Estimates, from a fitted model

For each compound: ML-estimated elastic constant C12 [GPa]; ML-estimated bulk modulus [GPa]
Cs3NiF5 17.5 27.4
MnMg0.1Nb0.9O3 127 165
DyZn10V2 66 100
Co0.14Rh0.86 179 258
P4/nmm CaIF 17.7 24.2
AuEuGd 30.0 41.9
SnSe0.01O1.99 172 209
KBaF3 22.8 40.1
Ta0.9Re0.1 161 216
CeC6 80 139
Al0.8Y6.32W0.264Mo0.616 35.1 53
LuCr7Cu3TeO18 137 191
SrPt 47.1 65
Fm-3m ScSb2 51 64
Ga11As2P9 57 84
Im-3m V0.17Cr0.83 96 179